Estimates for ideal, clean interfaces

With estimated r²SCAN+rVV10, we obtain for P-43m Cu3NbSe4(100) on P4/nmm SrHCl(001) a work of separation of 0.56 J/m².

Calculations on a monoclinic scandium tantalate (010)/rhombohedral neodymium aluminate (0001) stack with estimated r²SCAN+rVV10 yield a work of separation of 1.86 J/m².

Calculations on a hexagonal tungsten carbide (101̄1)/face-centered cubic silver(100) stack with estimated r²SCAN+rVV10 yield a work of separation of 2.7 J/m².

Calculations on Fm-3m TaN(100) on Pbca ZnAs(001) with estimated r²SCAN+rVV10 (remark: this method failed a lab check: work of separation) yield a work of separation of 1.23 J/m².

Calculations on Cmc21 Si2N2O(110) on P21/m TiS3(001) with estimated r²SCAN+rVV10 yield a work of separation of 0.5 J/m².

With estimated r²SCAN+rVV10, we obtain for a hexagonal YGa₂(112̄0)/cubic Laves phase YNi₂(110) stack a work of separation of 3.03 J/m².

Calculations on an anti-ThCr2Si2-type Gd₂BiO₂(001)/rhombohedral LiPb(011̄2) stack with estimated r²SCAN+rVV10 yield a work of separation of 1.32 J/m².

With estimated r²SCAN+rVV10, we obtain for a cubic TbHg(110)/cubic barium stannate (110) stack (remark: this method failed a lab check: work of separation) a work of separation of 2.64 J/m².

Calculations on a bcc cesium(110)/rhombohedral KSmS₂(101̄4) stack with estimated r²SCAN+rVV10 (remark: this method failed a lab check: work of separation) yield a work of separation of 0.43 J/m².

Calculations on the disilicon dinitride oxide (010)–lithium(110) interface with estimated r²SCAN+rVV10 (remark: this method failed its lab check) yield a work of separation of 2.52 J/m².

Calculations on the baddeleyite-structured hafnium oxide (001)–rhenium(0001) interface with estimated r²SCAN+rVV10 (remark: this method failed a lab check: a work of adhesion's change between two substrates) yield a work of separation of 1.6 J/m².

With estimated r²SCAN+rVV10, we obtain for Ga(010) on AlF3(11−20) (rhombohedral trifluoride structure) (remark: this method failed a lab check: a work of adhesion's change between two substrates) a work of separation of 0.26 J/m².

With estimated r²SCAN+rVV10, we obtain for a cubic cadmium selenide (100)/cubic calcium selenide (100) stack a work of separation of 0.75 J/m².

With estimated r²SCAN+rVV10, we obtain for a fcc palladium(111)/hexagonal cadmium sulfide (112̄0) stack (remark: this method failed a lab check: work of separation) a work of separation of 1.6 J/m².

With estimated r²SCAN+rVV10, we obtain for an α-Al(111)/rhombohedral RbErO₂(101̄4) stack (remark: this method failed a lab check: work of separation) a work of separation of 0.89 J/m².

Calculations on a rhombohedral boron subphosphide (101̄1)/rhombohedral gallium fluoride (011̄2) stack with estimated r²SCAN+rVV10 yield a work of separation of 2.16 J/m².

Calculations on a tetragonal Cr₅B₃(101)/CsCl-type NdCd(100) stack with estimated r²SCAN+rVV10 yield a work of separation of 3.91 J/m².

With estimated r²SCAN+rVV10, we obtain for an orthorhombic Pt₃Ge₂(001)/L10 platinum manganese (110) stack a work of separation of 2.72 J/m².

With estimated r²SCAN+rVV10, we obtain for I-42d CuGaS2(101) on I41/amd ThCl4(101) a work of separation of 0.28 J/m².

With estimated r²SCAN+rVV10, we obtain for a cubic iron(II,III) oxide (100)/cubic vanadium nitride (100) stack a work of separation of 2.88 J/m².

With estimated r²SCAN+rVV10, we obtain for Pm-3m Pd3Sn(100) on C2/c Cu6Sn5(110) a work of separation of 3.18 J/m².

Calculations on a MAX-phase Zr₂InN(0001)/L21 Co₂FeAl(111) stack with estimated r²SCAN+rVV10 yield a work of separation of 4.53 J/m².

Calculations on a tetragonal dicobalt boride (101)/rhombohedral Y₆WO₁₂(011̄2) stack with estimated r²SCAN+rVV10 (remark: this method failed a lab check: work of separation) yield a work of separation of 1.38 J/m².

Calculations on an α-W(111)/trigonal samarium oxysulfide (0001) stack with estimated r²SCAN+rVV10 (remark: this method failed a lab check: work of separation) yield a work of separation of 2.3 J/m².